Estimated by a model fitted to DFT

compound	method	work of interfacial separation [J m⁻²]
film of tetragonal TaO2(110) on cubic YPo(100)	ML-predicted r2SCAN+rVV10	1.07
film of hexagonal WC(10-10) on cubic SrHg(110)	ML-predicted r2SCAN+rVV10	2.24
film of tetragonal TaTe4(100) on rutile IrO2(100)	ML-predicted r2SCAN+rVV10	0.84
film of hexagonal ScB2(10-11) on orthorhombic AuSn4(001)	ML-predicted r2SCAN+rVV10	1.64